# ML estimates

Formula  Symmetry  System  Theory  Remark  Result
NaCuZrS3  Cmcm  -  ML-r²SCAN  -  static dielectric constant κ 49.9
Ti2O3(0001) (R-3c)/BN(0001) (P63/mmc) interface  -  -  ML-r2SCAN+rVV10  this method failed a lab check  work of separation W_sep 0.52 J m⁻²
BaCo2P2S8  P21/c  -  ML-r2SCAN+U  -  formation energy -0.78 eV atom⁻¹
Ru2MnGa  Fm-3m  neutral Mn vacancy, Mn-rich  ML-r²SCAN  -  E_f 3.08 eV
CsPrCdS3  Cmcm  -  ML-r²SCAN  -  valence-band hole effective mass 1.50 m0
Ga2SbH21C9S6  Cm  -  ML-r2SCAN+rVV10  without LO-TO splitting  ω_max(Γ) 3154 cm-1
Ta2B2P  P-6m2  (10-12) slab  ML-r²SCAN  -  specific surface energy 2.47 J m⁻²
amorphous As33Si10Se57  -  -  ML-r2SCAN+D3  a learned potential made the glass  formation energy per atom (ΔE_f) -0.13 eV atom⁻¹